Estimated by a model fitted to DFT

| Compound | Method | Remark | Work of separation [J m-2] |
|---|---|---|---|
| Ce(111) on WB(110) (α-MoB structure) | ML-predicted r2SCAN+rVV10 | this method has passed no lab check, and failed one on pairs that react | 3.44 |
| titanium disilicide (111) [Fddd] on top of orthorhombic GaO₂H(100) | ML-predicted r2SCAN+rVV10 | this method failed a lab check: work of separation | 0.52 |
| P42/mnm CoGa3(001) on Fm-3m NbC(100) | ML-predicted r2SCAN+rVV10 | - | 2.3 |
| hexagonal hafnium diboride (101̄1) on top of trigonal samarium oxysulfide (0001) | ML-predicted r2SCAN+rVV10 | this method failed a lab check: work of separation | 1.72 |